Machine-learning estimates, not calculations

ML-r²SCAN+rVV10 gives C2/m Ca3V2O8(100) on P42/mnm SnO2(101) a work of separation of 1 J m-2.
ML-r²SCAN+rVV10 predicts that cubic NiAl(111) deposited on orthorhombic ZrPtGe(001) has a work of separation of 4.4 J m-2.